compound & space group & functional & result \\
\hline
CsGaAs & Pnma, no. 62 & ML-r2SCAN+rVV10 & cell volume per atom 33.2 Å3/atom \\
CaNiGe & P$\bar{4}$, no. 81 & ML-DFT-r2SCAN & vibrational free energy F$_{vib}$ at T = 298 K -21 meV per atom \\
cubic YZn(100) on a tetragonal Mo$_2$B(001) substrate & - & ML-r2SCAN+rVV10 & V$_{CPD}$ -0.87 eV \\
CoOBr & P2, no. 3 & ML-r2SCAN+U+rVV10 & B 30 GPa \\
Ra$_4$InTaO$_8$ & C2/c, no. 15 & ML-DFT-r2SCAN & gap to the next-higher conduction band 0.49 eV \\
NaAg$_6$Os$_2$O$_{11}$ & P$\bar{1}$, no. 2 & ML-r2SCAN+rVV10 & DOS at the Fermi level (SOC included) 0.259 per eV per atom \\
Na$_2$Cu$_3$B$_3$C$_{12}$ & Pnma, no. 62 & ML-DFT-r2SCAN & elastic modulus c$_{44}$ 36.9 GPa \\
YNi2B2N & I4/mmm & ML-DFT-r2SCAN & elastic modulus 254 GPa \\
C14H11ClF3N & P-1 & ML-r2SCAN + SOC & spin splitting Δ$_{CB}$ 0.0 meV \\
Hf$_2$As$_2$Se$_7$ & Imm2, no. 44 & ML-r2SCAN+rVV10 & density of states effective mass of holes 1.90 m_0 \\
Hf$_4$AuPt$_4$ & C2/m, no. 12 & ML-DFT-r2SCAN & average acoustic velocity 2.11 km/s \\
NiAs$_{10}$Te$_7$ & P$\bar{3}$m1, no. 164 & ML-r2SCAN+rVV10 & density of states at the Fermi level 0.133 per eV per atom \\